Properties predicted by machine learning (not simulated directly)

With ML-r²SCAN, we obtain for Ba2Ca3AlGa4 in P-31c, No. 163 a Fermi velocity v_F (rms) of 3.60 ×10⁵ m/s. With ML-r²SCAN, we obtain for Sc4RhZn2Ga in R-3m a Fermi velocity v_F (rms) of 4.08 ×10⁵ m/s. Calculations on Sr2Ag3GaAl4 in P-4m2, No. 115 with ML-r²SCAN yield a Fermi velocity v_F (rms) of 7.26 ×10⁵ m/s. With ML-r²SCAN, we obtain for Y5P4O in I4/mmm a Fermi velocity v_F (rms) of 6.38 ×10⁵ m/s. With ML-r²SCAN, we obtain for Y6P2NTe3 in C2/m, No. 12 a Fermi velocity v_F (rms) of 4.48 ×10⁵ m/s. With ML-r²SCAN, we obtain for Rb7SnC57 in P4/nmm a Fermi velocity v_F (rms) of 4.86 ×10⁵ m/s. Calculations on Sc9V8Mo3Rh in I4/mmm, No. 139 with ML-r²SCAN yield a Fermi velocity v_F (rms) of 1.83 ×10⁵ m/s. Calculations on ThCu2Ge2 in I4/mmm with ML-r²SCAN yield a Fermi velocity v_F (rms) of 6.03 ×10⁵ m/s. With ML-r²SCAN, we obtain for Ta6Fe3SiAu8 in P-6m2, No. 187 a Fermi velocity v_F (rms) of 2.79 ×10⁵ m/s. With ML-r²SCAN, we obtain for Y6In5Sn in Immm, No. 71 a Fermi velocity v_F (rms) of 5.31 ×10⁵ m/s. With ML-r²SCAN, we obtain for BaIn4Au2 in P42/mnm, No. 136 a Fermi velocity v_F (rms) of 7.02 ×10⁵ m/s. With ML-r²SCAN, we obtain for Ti6BeBi2 in P-62m, No. 189 a Fermi velocity v_F (rms) of 1.99 ×10⁵ m/s. With ML-r²SCAN, we obtain for Sr2Pt4Rh3In in P-4m2, No. 115 a Fermi velocity v_F (rms) of 3.47 ×10⁵ m/s. Calculations on Y3Si6Ge16Pd6Ru4 in P1, No. 1 with ML-r²SCAN yield a Fermi velocity v_F (rms) of 3.57 ×10⁵ m/s. With ML-r²SCAN, we obtain for BaSr4Ca in P4/mmm, No. 123 a Fermi velocity v_F (rms) of 3.05 ×10⁵ m/s. With ML-r²SCAN, we obtain for YIr6Ga5 in Cmmm, No. 65 a Fermi velocity v_F (rms) of 6.16 ×10⁵ m/s. Calculations on Al8Si in I4/mmm, No. 139 with ML-r²SCAN yield a Fermi velocity v_F (rms) of 13.3 ×10⁵ m/s. Calculations on Mg4Al5 in C2/m, No. 12 with ML-r²SCAN yield a Fermi velocity v_F (rms) of 10.5 ×10⁵ m/s. Calculations on PtCu14Zn in Amm2, No. 38 with ML-r²SCAN yield a Fermi velocity v_F (rms) of 7.51 ×10⁵ m/s. With ML-r2SCAN+rVV10, we obtain for Y12Ge2Te6AuS3 in C2/m, No. 12 a Fermi velocity v_F (rms) of 3.85 ×10⁵ m/s. Calculations on VW4Co2 in P-1 with ML-r²SCAN yield a Fermi velocity v_F (rms) of 3.13 ×10⁵ m/s. With ML-r²SCAN, we obtain for YScAg2 in P4/mmm, No. 123 a Fermi velocity v_F (rms) of 5.44 ×10⁵ m/s. With ML-r²SCAN, we obtain for Zr2Ag3Cu2 in C2/m, No. 12 a Fermi velocity v_F (rms) of 3.73 ×10⁵ m/s. With ML-r²SCAN, we obtain for Ti2Mo5Cr in Pbam, No. 55 a Fermi velocity v_F (rms) of 4.56 ×10⁵ m/s. With ML-r2SCAN+U, we obtain for Ba2NiFeO6 in Fm-3m, No. 225 a Fermi velocity v_F (rms) of 2.59 ×10⁵ m/s. With ML-r²SCAN, we obtain for Ti6CuAl5 in Cmmm, No. 65 a Fermi velocity v_F (rms) of 3.30 ×10⁵ m/s. Calculations on Sc2Ru3B5 in Ibam with ML-r²SCAN yield a Fermi velocity v_F (rms) of 2.53 ×10⁵ m/s. With ML-r²SCAN, we obtain for W2OsGa in P4/nmm, No. 129 a Fermi velocity v_F (rms) of 5.63 ×10⁵ m/s. With ML-r²SCAN, we obtain for Ag3ZnGa6 in P-3m1 a Fermi velocity v_F (rms) of 11.2 ×10⁵ m/s. Calculations on Ti3C2Bi in P63/mmc, No. 194 with ML-r²SCAN yield a Fermi velocity v_F (rms) of 5.20 ×10⁵ m/s. Calculations on Y2Pt3Ga5 in Cmc21, No. 36 with ML-r²SCAN yield a Fermi velocity v_F (rms) of 4.65 ×10⁵ m/s. Calculations on CoMg2In in P4/mmm, No. 123 with ML-r²SCAN yield a Fermi velocity v_F (rms) of 7.39 ×10⁵ m/s.